Estimated by a model fitted to DFT

compound, method, remark, work of separation [J/m^2]
P-42₁m BaTe₃(001) covered by Fm-3m Au(111), estimated r²SCAN+rVV10, this method failed a lab check: work of separation, 0.92
F-43m GaSb(100) covered by Pm-3m MgPd(110), estimated r²SCAN+rVV10, this method failed a lab check: work of separation, 1.77
P63/mmc MoSe2(0001) on Pnma SrSnO3(001), estimated r²SCAN+rVV10, -, 0.41
Pm-3m Ni₃Si(110) covered by P6₃/mmc RhTe(10-10), estimated r²SCAN+rVV10, -, 2.38
Sr(001) on O-ended PtCoO2(0001) (delafossite structure), estimated r²SCAN+rVV10, "this method has passed no lab check, and failed one on pairs that react", 4.38
P6₃/mcm Hf₅Al₃N(10-10) covered by Fm-3m Co₂FeAl(110), estimated r²SCAN+rVV10, -, 4.01
Pt(001) on BeO(10−10) (wurtzite structure), estimated r²SCAN+rVV10, this method failed a lab check: a work of adhesion's change between two substrates, 0.86
Fm-3m TaN(100) on P4/mmm MnGa(001), estimated r²SCAN+rVV10, -, 2.96